Predictions of a model fitted to DFT for real and hypothetical materials (not calculations).

ML-r2SCAN+U run on Mn18V7Sb2O51(1-10) slab (P-1), from the bulk band edges finished: valence band maximum below the vacuum level = 6.24 eV
ML-r²SCAN run on Mg3Hf2ZrN6(131) slab (C2/m), from the bulk band edges finished: valence band maximum below the vacuum level = 4.29 eV
ML-HSE run on H25C14I2N5(021) slab (P222_1), from the bulk band edges finished: valence band maximum below the vacuum level = 5.89 eV
ML-r²SCAN run on Ca2Lu2O5(100) slab (Pnma), from the bulk band edges finished: valence band maximum below the vacuum level = 4.50 eV
ML-r²SCAN run on RbIn4Co5S14(110) slab (C2/m), from the bulk band edges finished: valence band maximum below the vacuum level = 5.14 eV
ML-HSE run on Zn3BeS4(100) slab (I-42m), from the bulk band edges finished: valence band maximum below the vacuum level = 6.84 eV
ML-HSE run on BaBi2Si2O8(0001) slab (P-3), from the bulk band edges finished: valence band maximum below the vacuum level = 5.66 eV
ML-HSE run on RbPbTiTaS6(401) slab (P2_1/m), from the bulk band edges finished: valence band maximum below the vacuum level = 5.70 eV
ML-HSE run on Sr2Ru2O7(310) slab (Cmc2_1), from the bulk band edges finished: valence band maximum below the vacuum level = 6.36 eV
ML-r²SCAN run on Ca2Ag(PO4)2(20-1) slab (C2/m), from the bulk band edges finished: valence band maximum below the vacuum level = 5.84 eV
ML-r²SCAN run on LiSbF6 (Fm-3m), (100) surface, from the bulk band edges finished: valence band maximum below the vacuum level = 11.00 eV
ML-HSE run on LaAg(TeO4)2(010) slab (P-1), from the bulk band edges finished: valence band maximum below the vacuum level = 7.04 eV
ML-r²SCAN run on Hf2SiO6(0001) slab (P312), from the bulk band edges finished: valence band maximum below the vacuum level = 8.36 eV
ML-r2SCAN+rVV10 run on MgHgTe2(101) slab (I-42d), from the bulk band edges finished: valence band maximum below the vacuum level = 5.81 eV
ML-r²SCAN run on C16H14N4O2(001) slab (P-1), from the bulk band edges finished: valence band maximum below the vacuum level = 5.51 eV
ML-HSE run on K2SrZn2H8(211) slab (P1), from the bulk band edges finished: valence band maximum below the vacuum level = 5.90 eV
ML-r²SCAN run on K2CdSi (Cmcm), (112) surface, from the bulk band edges finished: valence band maximum below the vacuum level = 2.51 eV
ML-r²SCAN run on Zn4SiN4 (Pbca), (102) surface, from the bulk band edges finished: valence band maximum below the vacuum level = 4.75 eV
ML-r²SCAN run on Sr3Ca9N8 (R-3), (2-1-16) surface, from the bulk band edges finished: valence band maximum below the vacuum level = 2.37 eV
ML-r²SCAN run on RaY2CuO5(211) slab (Pnma), from the bulk band edges finished: valence band maximum below the vacuum level = 4.39 eV
ML-HSE run on YSbO4(010) slab (P-1), from the bulk band edges finished: valence band maximum below the vacuum level = 7.89 eV
ML-r2SCAN+U run on BaMgO2(010) slab (Cmcm), from the bulk band edges finished: valence band maximum below the vacuum level = 4.18 eV
ML-HSE run on Sn2P2O7(011) slab (P-1), from the bulk band edges finished: valence band maximum below the vacuum level = 6.89 eV
ML-HSE run on LaAsO4 (P21/c), (011) surface, from the bulk band edges finished: valence band maximum below the vacuum level = 8.56 eV
ML-r2SCAN+U run on ZrCdO4(110) slab (C2/m), from the bulk band edges finished: valence band maximum below the vacuum level = 5.86 eV
ML-HSE run on FeSiB6(001) slab (Cmce), from the bulk band edges finished: valence band maximum below the vacuum level = 5.54 eV
ML-HSE run on K2LaSb3O10(210) slab (P23), from the bulk band edges finished: valence band maximum below the vacuum level = 6.89 eV
ML-r²SCAN run on BaBiAlS4(10-1) slab (P2_1/m), from the bulk band edges finished: valence band maximum below the vacuum level = 5.23 eV
ML-HSE run on Zn2HfO4 (Pbca), (100) surface, from the bulk band edges finished: valence band maximum below the vacuum level = 7.25 eV
ML-r²SCAN run on Bi2SeO6(101) slab (I4_1/acd), from the bulk band edges finished: valence band maximum below the vacuum level = 6.36 eV
ML-HSE run on half-Heusler LiBeN(110) slab, from the bulk band edges finished: valence band maximum below the vacuum level = 4.52 eV
ML-HSE run on Nb3Sb(PO4)6(010) slab (Pc), from the bulk band edges finished: valence band maximum below the vacuum level = 8.89 eV